Surrogate-model predictions

Calculations on substitutional magnesium on the hafnium site neighboring the lithium interstitial in orthorhombic HfO2 in Pca2_1 with estimated HSE06 hybrid DFT (remark: shallow levels aren't counted) yield a (2+/1+) charge transition level below the CBM of 5.56 eV. Calculations on I on O's site next to Ti on Zr's site in monoclinic ZrO2 in P21/c with estimated HSE06 hybrid DFT (remark: shallow levels aren't counted) yield a (3+/1+) charge transition level below the CBM of 4.4 eV.